Estimates, from a fitted model

Columns: ML-estimated band gap [eV]; ML-estimated enthalpy of formation ΔH_f [eV/atom]; ML-estimated shear modulus G [GPa]; ML-estimated Young's modulus E [GPa]; ML-estimated Debye temperature [kelvins]
Ti0.99Mn0.01O2: 3.2, -3.26, 104, 270, 770
Li0.92Sr0.08GeB3O7: 6.2, -2.52, 59, 140, 650
RbBa9.4Ca0.6As7O28: 5.1, -2.58, 33.9, 80, 330
Bi3BMoSe9: 0.8, -0.32, 13.4, 34, 160
Y3InS7Co: 1.4, -1.70, 30.5, 79, 300
As2Pb3Se8: 1.2, -0.28, 12.0, 30, 150
ScTmO3 (Pnma): 5.9, -3.94, 91, 230, 510
YHS: 2.7, -1.73, 62, 150, 450
FeMnGd2O6: 1.2, -2.89, 70, 180, 430
Cd3Rb2I8: 3.2, -1.01, 5.8, 15, 100
Pb0.92Ca0.08I2: 2.4, -0.68, 7.4, 19, 100
KCeS3: 2.2, -1.77, 18.5, 48, 250
ZnLiPSe4: 2.4, -0.64, 15.2, 38, 220
Na6PClO5: 5.3, -2.23, 24.2, 60, 420
AgSbPbSe3: 0.76, -0.31, 15.7, 41, 160
SrInCuS3: 2.3, -1.25, 26.7, 68, 270
TmNaS2O6: 5.7, -2.23, 23.8, 60, 340
Ga2BaSiSe6: 2.8, -1.09, 20.0, 53, 220
MgSc2O4: 5.9, -3.69, 79, 200, 680
Si4.2Sn1.8As: 0.70, 0.00, 41.8, 100, 350
ScNbPb1.97Sr0.03O6: 3.3, -2.51, 53, 130, 340
BaMnH9: 2.6, -0.18, 19.1, 47, 350
Sn0.3Ge0.7O: 1.9, -1.43, 30.5, 71, 330
Cu2NF: 1.7, -0.31, 23.1, 59, 270